Estimated by a model fitted to DFT

c-Si, Pd–Mn defect pair (Pd_Si–Mnᵢ); ML-predicted HSE06; binding energy (positive if they attract) (Fermi level at the conduction band's bottom) 1.43 eV
β-Ga₂O₃, diffusion of interstitial W, charge state +2; estimated r2SCAN; migration barrier 1.19 eV
cubic ZnS, Co–K defect pair (Coᵢ–Kᵢ); ML-HSE06; binding energy (positive if they attract) (Fermi level at mid-gap) -0.22 eV
alpha-Al2O3 (R-3c), Ca on Al's site next to interstitial Na; ML-estimated HSE06 (remark: shallow levels aren't counted); transition level above valence band (0/-2) 7.91 eV
Au (Fm-3m), He migration by the interstitial mechanism, fcc; surrogate r2SCAN; migration barrier 0.17 eV
monoclinic HfO2 (P21/c), Se on O's site next to a vacancy of O; ML-estimated HSE06 (remark: shallow levels aren't counted); transition level above valence band (+4/+2) 1.41 eV
Si₂N₂O (No. 36), As–Fe defect pair (As_N–Fe_Si); ML-HSE06; binding energy (positive if they attract) (As_N(+1) + Fe_Si(-1) → As_N–Fe_Si(0)) 1.89 eV
C (Fd-3m), Bi on C's site next to N on C's site; ML-estimated HSE06; binding energy (positive if they attract) (between neutral defects) 3.43 eV
zinc-blende BN, diffusion of interstitial Co, charge state +1; estimated r2SCAN; migration barrier 1.71 eV
B4 ZnO, Ag–Ca defect pair (Ag_Zn–Ca_Zn); ML-predicted HSE06; binding energy (positive if they attract) (between neutral defects) 0.1 eV
orthorhombic YF₃, diffusion of interstitial As, charge state +3; ML-r2SCAN; migration barrier 1.72 eV
ordered Hf₀.₅Zr₀.₅O₂ (No. 7), O–Hf defect pair (O_Zr–Hfᵢ), an ordered alloy; ML-predicted HSE06; binding energy (positive if they attract) (O_Zr(-3) + Hf_i(+2) → O_Zr–Hf_i(-1)) 5.09 eV
rutile SnO₂ (No. 136), Al–B defect pair (Al_Sn–B_Sn); surrogate HSE06; binding energy (positive if they attract) (Al_Sn(0) + B_Sn(+1) → Al_Sn–B_Sn(+1)) 1.07 eV
ZB InP, Ti–Li defect pair (Ti_In–Liᵢ); surrogate HSE06; binding energy (positive if they attract) (Fermi level at the valence band's top) -0.32 eV
wurtzite GaN, Sn–N defect pair (Sn_Ga–Nᵢ); surrogate HSE06; binding energy (positive if they attract) (Sn_Ga(+1) + N_i(-1) → Sn_Ga–N_i(0)) 0.68 eV
rock-salt MgO, Sr–vacancy defect pair (Sr_Mg–v_Mg); estimated HSE06; binding energy (positive if they attract) (Sr_Mg(0) + v_Mg(0) → Sr_Mg–v_Mg(0)) 1.22 eV
wurtzite AlN (P63mc), Ta on Al's site next to a vacancy of N; ML-HSE06; binding energy (positive if they attract) (Ta_Al(0) + v_N(0) → Ta_Al–v_N(0)) 3.06 eV
c-In₂O₃, Ca–Ti defect pair (Ca_In–Ti_In); estimated HSE06 (remark: shallow levels aren't counted); transition level below conduction band (+2/+1) 2.5 eV
4H-SiC (P63mc), Au on C's site next to B on C's site; ML-HSE06 (remark: shallow levels aren't counted); transition level above valence band (+2/+1) 0.09 eV
cubic GaAs, Br on As's site next to interstitial O; ML-HSE06 (remark: shallow levels aren't counted); transition level below conduction band (+2/0) 0.36 eV
monoclinic ZrO2 (P21/c), vacancy of O next to interstitial F; ML-predicted HSE06 (remark: shallow levels aren't counted); transition level below conduction band (+1/0) 1.03 eV
zinc-blende ZnTe, diffusion of interstitial S, charge state +2; ML-predicted r2SCAN; migration barrier 0.74 eV
wurtzite BeO, diffusion of the C_O-v_O complex, charge state +2; surrogate r2SCAN; migration barrier 2.58 eV
cubic Sc₂O₃ (No. 206), La–vacancy defect pair (La_Sc–v_Sc); ML-HSE06; binding energy (positive if they attract) (between neutral defects) 0.66 eV
InGaZnO₄ (No. 10), Ti–O defect pair (Ti_In–Oᵢ), an ordered alloy; ML-estimated HSE06 (remark: shallow levels aren't counted); transition level above valence band (+1/-1) 2.33 eV
ZrSiO₄ (No. 141), Mn–Ti defect pair (Mn_Zr–Ti_Si); surrogate HSE06 (remark: shallow levels aren't counted); transition level below conduction band (+2/+1) 6.17 eV
diamond-cubic Ge (Fd-3m), Be on Ge's site next to Sb on Ge's site; surrogate HSE06; binding energy (positive if they attract) (between neutral defects) 1.51 eV
zinc-blende GaP (F-43m), interstitial Mn next to interstitial Ni; ML-estimated HSE06 (remark: shallow levels aren't counted); transition level below conduction band (0/-1) 0.04 eV
α-quartz SiO₂, Al–Be defect pair (Al_Si–Be_Si); ML-estimated HSE06; binding energy (positive if they attract) (Fermi level at the conduction band's bottom) -2.1 eV
zinc-blende CdTe, diffusion of interstitial W, charge state +2; estimated r2SCAN; migration barrier 0.96 eV
HfSiO₄ (No. 141), C–Ge defect pair (C_Si–Ge_Si); ML-HSE06; binding energy (positive if they attract) (C_Si(-2) + Ge_Si(-2) → C_Si–Ge_Si(-4)) -0.43 eV
beta-Si₃N₄, Si–Sn defect pair (Si_N–Sn_Si); ML-estimated HSE06 (remark: shallow levels aren't counted); transition level above valence band (-1/-3) 4.99 eV